These notes report only estimates from a machine-learned model of what the named methods would give, not calculations or measurements. Some random noise has been added.

For Rh(111) in contact with LaAlO3(10-14) across an interface containing 4.1 atoms of C per square nanometre (remark: not checked against measurements), the estimated DFT (r2SCAN) relaxed separation energy per unit area is 1.0 J/m².
Next is Te occupying one Ge site at the buried interface of ZrSi (FeB type)-covered Ge(001) (remark: an idealized interface), where estimated DFT (r2SCAN) puts the segregation energy (best interface site versus semiconductor bulk, negative values favour pile-up) at -2.6 eV.
For an extra Ag atom between lattice sites at an interface site in the a-Al0.7Ca0.3O1.35/SiGe3(001) stack (remark: an idealized interface; a learned potential made the glass), we find the estimated DFT (r2SCAN) segregation energy to be about -1.6 eV.
In the estimated DFT (r2SCAN) description of Ag(111)/Si-terminated V3Si(111) with 1.1e15 Cl atoms per square centimetre between film and substrate (remark: not checked against measurements), the work of separation is 0.1 J/m².
The Eb (neutral defects, isolated defects minus complex) that estimated hybrid DFT (HSE06) assigns to a pair made of a bismuth-on-oxygen substitution and a manganese interstitial in rutile SnO2 (#136) is 0.2 eV.
Estimated r2SCAN+rVV10 relaxed work of separation (cost per unit area of detaching the film, with the impurity on the more favourable face) for the Ga(010)/corundum-type Al2O3(01-12) junction incorporating N at 1.29 monolayer coverage (remark: this method failed a lab check: a work of adhesion's change between two substrates): about 2.0 J/m².
The estimated hybrid DFT (HSE06) value of the binding energy Eb (neutral defects, energy released on pairing) for the antimony-fluorine pair (Sb_Ti–F_i) in tetragonal strontium titanate is 3.5 eV.
